Estimates, from a fitted model

Columns: ML-estimated average volume per atom [Å³]; ML-estimated shear modulus G [GPa]
Nb0.97V0.03 = 18.0 35.2
Na2MoS4 = 24 9.3
Cs2CoNb2H6O8 = 13.2 18.2
Ca2.1Ni0.9As4H20N2O20 = 10.0 17.1
BaTi2PbO6 = 12.7 62
P6Li2Ba4Se3O26 = 14.1 26.3
KBi3Se5 = 30 16.5
TeSe2Br12 = 34 5.7
Al2Te5O16 = 12.7 48.2
RbTa5S13 = 23 18.7
RbLa2I5 (P21/c) = 42 7.9
Cd2EuMgO12V3 = 13.4 40.3
Y0.92Lu0.08MnO3 = 12.1 73
Li6TiMo3O14 = 11.9 32.0
LiGaSnO4 = 10.9 69
Sr2GdO2 (P4/mbm, #127) = 21 37.1
ReSO = 13.8 98
TiOs2PdCl14 = 25 6.9
EuTi6H6N4 = 9.4 89
Ga5B4Rh8 = 12.1 84
Nd4MoIr = 27 20.3
Li2CSNClO4 = 14.4 12.3
Ba2CuCo(P2O7)2 (P1) = 12.9 32.5
EuZnSiSe4 = 26 20.5
K3BO3 = 17.0 13.5
Cs2HgN12 = 19.0 6.9
LaSiCoO5 = 11.9 62
K2GaH2Cl5O = 23 6.8
SmSCl (P4/nmm, #129) = 23 33.5
CsAg3OsC3O3 = 18.5 16.4
Ta4OF11 = 13.0 35.1
V5.7Sb0.3O13 = 12.0 45.3